According to ML-r2SCAN, La3Sc9C8(100) surface (C2/m) has a surface energy of 0.8 J/m².

According to ML-r2SCAN, KGaTiO4(211) surface (I-4) has a surface energy of 0.9 J/m².

At the ML-r2SCAN level, SeO2(010) surface (P212121) shows a surface energy of 0.3 J/m².

At the ML-r2SCAN+U+rVV10 level, the (2-1-13) surface of Tl2CoNiF12 (R-3) shows a surface energy of 0.6 J/m².

According to ML-r2SCAN+rVV10, VSnSe(110) surface (P4/nmm) has a surface energy of 0.6 J/m².

At the ML-r2SCAN level, BaY2Ta2N6(001) surface (I4/mmm) shows a surface energy of 0.8 J/m².

At the ML-r2SCAN+rVV10 level, Sc6Os7Ga16(331) surface (Fm-3m) shows a surface energy of 1.7 J/m².

According to ML-r2SCAN, Li7Ga19AgAs7Se22(116) surface (I-4m2) has a surface energy of 0.5 J/m².